# Values estimated by a neural network for materials that may not exist

ML-r²SCAN+rVV10 run on C15H16O2Se in P-1, triclinic finished: effective mass (holes) = 8 m_e
ML-r2SCAN meta-GGA run on NaCa3AcB2P2S13 in P1, triclinic finished: effective mass (holes) = 3.0 m_e
ML-r²SCAN+rVV10 run on C7H9VMo3Br5O10 in P21/m finished: effective mass (holes) = 13 m_e
ML-r²SCAN+rVV10 run on Ba4CuAgSb2 in Fddd finished: effective mass (holes) = 0.8 m_e